Estimated by a model fitted to DFT

crystal	method	work of separation W_sep [J/m^2]
tetragonal BaHfN₂(001)/rhombohedral KErS₂(101̄4)	ML-r²SCAN+rVV10	1
monoclinic NbSb₂(101̄)/hexagonal Os(101̄0)	ML-r²SCAN+rVV10	2.76